* ordered Mg2.5Zn0.5In2 (P4/mmm, No. 123): ML-r²SCAN estimated bandgap energy 0.0 eV
* AlBa2LaTe5 (Cmc2_1, No. 36): ML-G0W0 with spin-orbit coupling estimated bandgap energy 1.9 eV
* AgAu4Sb3(201) surface (Cmmm, No. 65): ML-r2SCAN+rVV10 work function φ 4.7 eV
* Cs3InSe3(210) surface (P2_13, No. 198): ML-r2SCAN+rVV10 IP 3.4 eV
* Sb2Se3(100) grown on Ca3WO6(10-1): ML-r2SCAN+rVV10 (remark: this method failed a lab check) ideal work of separation 0.6 J/m²
* 1L-ZrNCl in contact with Ru(10-11): ML-r2SCAN+rVV10 unrelaxed work of adhesion 0.5 J/m²
* 1L-MoSe2 in contact with Cu(111): ML-r2SCAN+rVV10 unrelaxed work of adhesion 0.9 J/m²
* amorphous 75.8SiO2–16.1Nb2O5–5.6B2O3–2.5La2O3 (mol%): ML-r2SCAN with HSE06's shift (remark: a learned potential made the glass; this method failed a lab check) estimated E_g (Tauc) 4.8 eV
* CaO8P2Zr (I-4m2, No. 119): ML-r²SCAN conduction-band effective mass 3 mₑ
* Mn2Ni9Zr (P4/mmm, No. 123): ML-r²SCAN intraband plasma frequency 3.7 eV
* bilayer MoBrI3: ML-r2SCAN+rVV10 (remark: this method failed a lab check) W_sep 0.22 J/m²
* HgCdTe (Hg content 50%)/ZnMgTe (Zn content 18.75%) heterojunction grown on CdTe(001): ML-HSE06+SOC (remark: this method failed a lab check) valence band discontinuity ΔE_v (positive if higher in Hg0.5Cd0.5Te) 0.7 eV
* Lu (Fm-3m), dilute Si solute: ML-r²SCAN enthalpy of solution from the pure element -1.0 eV
* In2Rb4Te5 (P-1, No. 2): ML-HSEsol E_form -0.9 eV atom⁻¹
* Nb(110) on Ta2O5(110) (B-type pentoxide structure): ML-r2SCAN+rVV10 with HSE06 band edges E_c − E_F at the interface 0.7 eV
* Mn3PdIn4 (P4/mmm): ML-r²SCAN estimated bandgap energy 0.0 eV